Estimates for ideal, clean interfaces

## MoP(10-11) [P-6m2] on a Hf(10-11) [P6$_3$/mmc] substrate
ML-predicted r2SCAN+rVV10 results
work per unit area to separate the interface into two free surfaces: 4.48 J/m²